# Neural-network predictions for materials that may not exist

Compound	Space group	Functional	Result
Y2CdF8	P21/c	ML-r2SCAN meta-GGA	hole effective mass m_p* 9.9 m_0
Ca7TaSi2N9	P21/m	ML-r2SCAN, averaged at 300 K, over all directions	average effective mass of holes 1.88 m_0
C13H11N3O3S	C2	ML-r2SCAN+rVV10	hole effective mass m_p* 8.5 m_0
Sr2PuTiO6	C2/m	ML-r2SCAN meta-GGA	hole effective mass m_p* 5.4 m_0